ML estimates (not first-principles results):

We ran ML-r2SCAN+D3 on amorphous germanium-silicon-selenium-sulfur (6 at.% Ge, 8 at.% Si, 69 at.% Se and 17 at.% S) (remark: a learned potential made the glass) and found that its predicted gap without tail states is 1.8 eV.
We ran ML-DFT (r2SCAN) on MgHfIrPt (I-4m2) and found that its formation energy per atom is -1.0 eV/atom.
We ran ML-DFT (r2SCAN) on ordered Mg0.4Zn0.6As0.4P0.6 (P-4m2) and found that its formation energy per atom is -0.3 eV/atom.
When the Al0.5625In0.4375As/In0.1875Al0.6875Ga0.125Sb interface (substrate: InAs(001)) is calculated with ML-HSE06+SOC (remark: this method failed a lab check), the conduction band offset of In0.1875Al0.6875Ga0.125Sb with respect to In0.4375Al0.5625As is 0.7 eV.
When Sc4Pb3O12 (I-43d) is calculated with ML-hybrid DFT (HSE06), the high-frequency relative permittivity is 5.0.
We ran ML-DFT (r2SCAN) on La2Al2GaNiAu4 (P1) and found that its predicted band gap is 0.0 eV.
We ran ML-r2SCAN+rVV10 on Ba7Ti3Sb26Pd7Au (Pmmm) and found that its modulus of rigidity is 31 GPa.
When Sr2SmCu2InO7 (Ima2) is calculated with ML-DFT (r2SCAN), the electron effective mass is 1.0 m_e.
We ran ML-r2SCAN+rVV10 on the (010) face of ZnGeAsP (Cc) and found that its specific surface energy is 0.9 J/m2.
When EuHgPb (P63mc) is calculated with ML-hybrid DFT (HSE06), the predicted band gap is 0.0 eV.
When the Mg0.0625Cd0.9375S/In0.5Al0.1875Ga0.3125As interface (substrate: GaSb(110)) is calculated with ML-HSE06+SOC (remark: this method failed a lab check), the valence band offset of Cd0.9375Mg0.0625S with respect to In0.5Al0.1875Ga0.3125As is -1.3 eV.
When Te on the Zn site (Te_Zn) in defect chalcopyrite zinc indium telluride is calculated with ML-DD-RSH-CAM (remark: further charges may be stable), the transition level ε(+/0) measured from the VBM is 0.5 eV.
We ran ML-r2SCAN+rVV10 on a neutral Al monovacancy (V_Al) in ordered AlSiTe0.875S0.125 (R-3m) (Al-rich chemical potentials) and found that its E_form is 2.2 eV.
We ran ML-DFT (r2SCAN) on amorphous B74Al26 oxynitride with 18% N (remark: a learned potential made the glass) and found that its zero-frequency dielectric constant is 4.9.
When amorphous Ga/Hf/Zn-doped In2O3 (4 cation % Ga, 4 cation % Hf and 3 cation % Zn) is calculated with ML-r2SCAN+rVV10 (remark: a learned potential made the glass), the energy of formation is -1.9 eV/atom.
We ran an ML model of a dielectric-dependent hybrid+SOC on β-Ga2O3/β-Al0.75In0.5Ga0.75O3 on β-Al0.5Ga1.5O3(−201) (remark: this method failed a lab check) and found that its conduction band offset of β-Al0.75In0.5Ga0.75O3 with respect to β-Ga2O3 is 0.1 eV.